A fitted model's guesses for known or invented materials:

Formula; Symmetry; Case; Method; Remark; Result
orthorhombic BaAuAs; P2_12_12_1; -; ML-r2SCAN meta-GGA; -; permittivity at 633 nm (ε1) 13.3
monoclinic Y4Zn5Si2; P2/m; -; ML-r2SCAN meta-GGA; -; permittivity at 633 nm (ε2) 14.4
SrPdGe2; Cmcm; -; ML-r2SCAN meta-GGA; -; absorption of a small sphere in water (700 to 1350 nm) 7.81 μm²/μm³
triclinic PdKF6; P-1; -; ML-r²SCAN shifted to the HSE06 gap; -; onset of direct absorption at 1 per μm 1.59 eV
tetragonal LaZn8Co4; I4/mmm; -; ML-r2SCAN meta-GGA; -; absorption of a small sphere in water (400 to 700 nm) 13.9 μm²/μm³
rhombohedral copper aluminum oxide (01-12) with a CsCuO(100) overlayer; -; -; ML-r²SCAN+rVV10 with HSE06 band edges; -; conduction offset (film less substrate) -0.54 eV
tetragonal Sr2Ir3RuGa4; P-4m2; -; ML-r2SCAN meta-GGA; -; Debye temperature 240 K
orthorhombic Li2Ga2O5; Cmcm; -; ML-r2SCAN meta-GGA; -; isochoric specific heat at 298 K 0.728 J/(g K)
hexagonal Nd3Gd2Sb3S12; P6_3/mmc; at 300 K; ML-r²SCAN+rVV10; -; lattice thermal conductivity 0.89 W/(m K)
hexagonal RbMo3S3; P6_3/m; -; ML-r2SCAN meta-GGA; -; interband ε2 (0.75 eV) 0.207
Ce3InN; Pm-3m; -; ML-r2SCAN meta-GGA; -; zero point energy 26.5 meV/atom
monoclinic Cd3(UO2)2(As2O7)(AsO4)2; C2/c; -; ML-r²SCAN shifted to the HSE06 gap; -; onset of direct absorption at 10 per μm 5.05 eV
tetragonal SrCa4S5; I4/mmm; -; ML-r²SCAN+rVV10 and r²SCAN; -; highest polar longitudinal frequency 350 cm-1
K2In3Sn2C4N4; P-6m2; -; ML-r2SCAN meta-GGA; -; density 4.00 g/cm³
tetragonal Y4Al3Co3Cu2; P4/mmm; -; ML-r2SCAN meta-GGA; -; permittivity at 633 nm (ε1) -2.1
monoclinic La3Ga3Al; C2/m; -; ML-r2SCAN meta-GGA; -; resistivity times mean free path 42.5 ×10⁻¹⁶ Ω m²
NaZr2N3; P-3m1; at 300 K; ML-r2SCAN meta-GGA; -; lattice thermal conductivity in 100 nm grains 7.9 W/(m K)
thallium(0001)/N-terminated δ-MoN-type molybdenum mononitride (11−20) interface; -; -; ML-r²SCAN+rVV10; -; spacing 1.97 Å
rhombohedral Sc4RhAgAu2; R-3m; -; ML-r2SCAN meta-GGA; -; absorption of a small sphere in water (400 to 700 nm) 26.2 μm²/μm³
PdPb2 on ZnSe(001); -; -; ML-r²SCAN with HSE06 band edges; this method failed a lab check; hole barrier 1.21 eV
monoclinic Ca2GaPbN; P2_1/m; -; ML-r2SCAN meta-GGA; -; reflectance (550 nm) 41.0 %
triclinic strontium manganese diphosphate; P-1; -; ML-r²SCAN+U; -; mean field temperature 9.6 K
cubic Am4Fe3InO12; Im-3m; -; ML-r2SCAN meta-GGA; -; Curie Weiss temperature -435 K
RhPt2Zn4; Cmmm; -; ML-r2SCAN meta-GGA; -; states at Fermi level with spin-orbit coupling 0.279 per eV per atom
trigonal BaCuIrO6; P312; -; ML-r²SCAN+U and HSE06; -; largest longitudinal e 0.18 C/m²
tetragonal Pd9Ge2Te; P4/mmm; -; ML-r2SCAN meta-GGA; -; permittivity at 633 nm (ε1) -5.5
monoclinic RaBiO3; C2/m; -; ML-r²SCAN shifted to the HSE06 gap; -; efficiency of an ideal solar cell 0.5 μm thick by direct absorption 6.7 %
LiNiBiS3; P212121; -; ML-r2SCAN meta-GGA; -; estimated least direct gap with spin-orbit coupling 0.72 eV
trigonal La3Ta2Ni3Au12; P31m; -; ML-r2SCAN meta-GGA; -; lowest plasmon 11.5 eV
K6MnTe4; P63mc; -; ML-r²SCAN+rVV10 and HSE06; -; largest longitudinal g 357 mV m/N
B2AlSb3; I-4m2; -; ML-r²SCAN+rVV10 and r²SCAN; -; largest longitudinal e 0.15 C/m²
hexagonal Pb4OBr6; P6_3mc; -; ML-r²SCAN+rVV10 and HSE06; -; largest longitudinal g 47 mV m/N